- barium pentatitanate (space group P2_1/c), vanadium substituting for titanium: an ML model of the study of a defect (r2SCAN, against HSE06's band edges) (remark: further charges may be stable) ΔEf of the defect at midgap under optimal growth conditions for its formation -0.2 eV
- AlPO4 (space group P2/c), interstitial Bi: an ML model of the study of a defect (r2SCAN, against HSE06's band edges, with one trapped carrier's self-interaction removed) (remark: further charges may be stable) ΔEf of the defect at midgap under optimal growth conditions for its formation 4.1 eV
- ordered Mg0.5Hg0.5Se (space group R3m), mercury vacancy, at the allowed chemical potentials that minimize its formation energy: ML-r2SCAN+rVV10 with HSE06 band edges (remark: further charges may be stable) formation energy with the Fermi level at midgap 1.8 eV
- O12 P4 Rb1 Tm1 (space group R-3m), oxygen vacancy, at the allowed chemical potentials that minimize its formation energy: ML-r2SCAN with HSE06 band edges (remark: further charges may be stable) formation energy with the Fermi level at midgap 1.2 eV
- Er1 F1 Mo1 O4 (space group P2_1/c), fluorine vacancy, at the allowed chemical potentials that minimize its formation energy: ML-r2SCAN with HSE06 band edges (remark: further charges may be stable) formation energy with the Fermi level at midgap -0.6 eV
- scandia (space group Ia-3), neodymium substituting for scandium, at the allowed chemical potentials that minimize its formation energy: ML-r2SCAN with HSE06 band edges (remark: further charges may be stable) formation energy with the Fermi level at midgap 1.0 eV
- Ba2Mg3O5 (space group Cmcm), O vacancy, in the growth that favours it most: ML-r2SCAN with HSE06 band edges (remark: further charges may be stable) formation energy with the Fermi level at midgap -0.3 eV
- Pt1 Sb1 Si1 (space group Pbca), tin substituting for antimony, at the allowed chemical potentials that minimize its formation energy: ML-r2SCAN with HSE06 band edges (remark: further charges may be stable) formation energy with the Fermi level at midgap 0.3 eV
- GaP (space group P63mc), Ga on P's site, in the growth that favours it most: ML-r2SCAN+rVV10 with HSE06 band edges (remark: further charges may be stable) formation energy with the Fermi level at midgap 1.5 eV
- Bi2SiSe5 (space group C2/m), As on Se's site, in the growth that favours it most: ML-r2SCAN with HSE06 band edges (remark: further charges may be stable) formation energy with the Fermi level at midgap 0.7 eV
- Ge1 N2 (space group Pa-3), magnesium substituting for germanium: an ML model of the study of a defect (r2SCAN, against HSE06's band edges) (remark: further charges may be stable) ΔEf of the defect at midgap under optimal growth conditions for its formation -0.1 eV
- Br11 Cs1 Nb4 (space group Pmma), carbon substituting for bromine, at the allowed chemical potentials that minimize its formation energy: ML-r2SCAN+rVV10 with HSE06 band edges (remark: further charges may be stable) formation energy with the Fermi level at midgap 2.1 eV
- C4H7CuNO5 (space group P2_1/c), nitrogen-on-carbon antisite defect, at the allowed chemical potentials that minimize its formation energy: ML-r2SCAN with HSE06 band edges (remark: further charges may be stable) formation energy with the Fermi level at midgap 2.1 eV
- SrSb2O6 (space group P-31m), Sb on Sr's site, in the growth that favours it most: ML-r2SCAN with HSE06 band edges (remark: further charges may be stable) formation energy with the Fermi level at midgap 1.6 eV
- SrCaZn2As3 (space group C2/m), interstitial H: an ML model of the study of a defect (r2SCAN, against HSE06's band edges) (remark: further charges may be stable) ΔEf of the defect at midgap under optimal growth conditions for its formation 1.3 eV
- Y2OS2 (space group P21/c), interstitial H, in the growth that favours it most: ML-r2SCAN with HSE06 band edges (remark: further charges may be stable) formation energy with the Fermi level at midgap 1.6 eV